ML estimates for possibly hypothetical materials (not simulated directly).

Crystal & Functional & Remark & Work of adhesion (at most twice the metal's surface energy) [J/m²] \\
\hline
Sb(0001) in contact with YTaO$_{4}$(010) (M′-fergusonite type) & ML-r2SCAN+rVV10 & this method failed a lab check & 0.300 \\